These calculated values have been blurred a little, so none is exact

Calculations on the nearest-neighbour configuration of Sc occupying one Hf site and one Mg atom in place of a host Hf atom in HfO2 [Pca21] with approximate HSE06 yield a -1/-3 ionization level above the VBM of 1.77 eV.

With approximate HSE06, we obtain for the La_Zr-Nb_Zr pair in monoclinic ZrO2 a transition level for +1/0 relative to the VBM of 1.07 eV.

Calculations on C substituting for Si beside substitutional C on the Si sublattice in α-quartz SiO2 with approximate HSE06 (remark: C_Si–C_Si(0) may not be converged; the host may rearrange around C_Si–C_Si(-1)) yield a ε(0/-1) − E_V of 5.85 eV.